Within ML-DFT-r2SCAN, orthorhombic BiSrIO2 [Cmcm, #63] is found to have an electron band mass of 0.70 m₀.